(118)-oriented Ca2In4Sn3 surface (space group I4/mmm, no. 139) by ML-DFT (r2SCAN) => surface formation energy 0.5 J/m²
(110)-oriented O6PaRa2Yb surface (space group Fm-3m, no. 225) by ML-DFT (r2SCAN) => surface formation energy 1.2 J/m²